A fitted model's guesses for known or invented materials (not calculations)

Calculations on Nb₄C₃Se [P6₃/mmc] with ML-DFT-r2SCAN yield a bare plasma frequency ω_pl of 3.69 eV.

With ML-DFT-r2SCAN, we obtain for Zn₃Cr₂CoSi₃ [C222] a bare plasma frequency ω_pl of 2.14 eV.

Calculations on Mn₂V₃Ga₄Fe₃ [P4/mbm] with ML-DFT-r2SCAN yield a bare plasma frequency ω_pl of 2.50 eV.

With ML-DFT-r2SCAN, we obtain for Ta₆Ga₂Si₄Ru₃ [P4/mbm] a bare plasma frequency ω_pl of 2.37 eV.

Calculations on LaIr₅Nb₂ [Immm] with ML-DFT-r2SCAN yield a bare plasma frequency ω_pl of 3.92 eV.

Calculations on CeFe₃CoGe [P3m1] with ML-r2SCAN+rVV10 yield a bare plasma frequency ω_pl of 2.51 eV.

With ML-DFT-r2SCAN, we obtain for La₂CeYAs₂ [P1] a bare plasma frequency ω_pl of 1.44 eV.

Calculations on ScNiInSn [R3̄m] with ML-DFT-r2SCAN yield a bare plasma frequency ω_pl of 3.67 eV.